Within ML-HSE06+SOC, In0.0625Al0.5625Ga0.375As/Ge0.96875Sn0.03125 on InP(110) (remark: this method failed a lab check) is found to have a conduction band offset E<sub>c</sub>(Ge<sub>0.96875</sub>Sn<sub>0.03125</sub>) − E<sub>c</sub>(In<sub>0.0625</sub>Al<sub>0.5625</sub>Ga<sub>0.375</sub>As) of -0.58 eV. Within ML-HSE06+SOC, a Ga<sub>0.875</sub>In<sub>0.125</sub>P/AlP heterostructure grown on GaAs(001) (remark: this method failed a lab check) is found to have a conduction band offset E<sub>c</sub>(AlP) − E<sub>c</sub>(In<sub>0.125</sub>Ga<sub>0.875</sub>P) of -0.45 eV. a Si<sub>0.84375</sub>Ge<sub>0.0625</sub>Sn<sub>0.09375</sub>/Ge heterostructure grown on Si<sub>0.75</sub>Ge<sub>0.25</sub>(001) was studied in ML-HSE06+SOC (remark: this method failed a lab check), where its conduction band offset E<sub>c</sub>(Ge) − E<sub>c</sub>(Si<sub>0.84375</sub>Ge<sub>0.0625</sub>Sn<sub>0.09375</sub>) equals 0.39 eV. a Ge/ZnS heterostructure grown on ZnS<sub>0.5</sub>Se<sub>0.5</sub>(001) was studied in ML-HSE06+SOC (remark: this method failed a lab check), where its conduction band offset E<sub>c</sub>(ZnS) − E<sub>c</sub>(Ge) equals 0.17 eV. Al0.4375Ga0.5625Sb/GaAs0.0625Sb0.9375 on In0.5Ga0.5As(001) was studied in ML-HSE06+SOC (remark: this method failed a lab check), where its conduction band offset E<sub>c</sub>(GaAs<sub>0.0625</sub>Sb<sub>0.9375</sub>) − E<sub>c</sub>(Al<sub>0.4375</sub>Ga<sub>0.5625</sub>Sb) equals -0.05 eV. Within ML-HSE06+SOC, an In<sub>0.5</sub>Al<sub>0.0625</sub>Ga<sub>0.4375</sub>As/Al<sub>0.4375</sub>Ga<sub>0.5625</sub>As<sub>0.9375</sub>Sb<sub>0.0625</sub> heterostructure grown on InP(001) (remark: this method failed a lab check) is found to have a conduction band offset E<sub>c</sub>(Al<sub>0.4375</sub>Ga<sub>0.5625</sub>As<sub>0.9375</sub>Sb<sub>0.0625</sub>) − E<sub>c</sub>(In<sub>0.5</sub>Al<sub>0.0625</sub>Ga<sub>0.4375</sub>As) of 0.54 eV. a Ga<sub>0.6875</sub>In<sub>0.3125</sub>As/Al<sub>0.875</sub>Ga<sub>0.125</sub>As<sub>0.5625</sub>P<sub>0.4375</sub> heterostructure grown on InP(001) was studied in ML-HSE06+SOC (remark: this method failed a lab check), where its conduction band offset E<sub>c</sub>(Al<sub>0.875</sub>Ga<sub>0.125</sub>As<sub>0.5625</sub>P<sub>0.4375</sub>) − E<sub>c</sub>(In<sub>0.3125</sub>Ga<sub>0.6875</sub>As) equals 0.43 eV. Within ML-HSE06+SOC, an AlP<sub>0.4375</sub>As<sub>0.5625</sub>/AlP<sub>0.625</sub>As<sub>0.375</sub> heterostructure grown on Ge(110) (remark: this method failed a lab check) is found to have a conduction band offset E<sub>c</sub>(AlAs<sub>0.375</sub>P<sub>0.625</sub>) − E<sub>c</sub>(AlAs<sub>0.5625</sub>P<sub>0.4375</sub>) of -0.07 eV.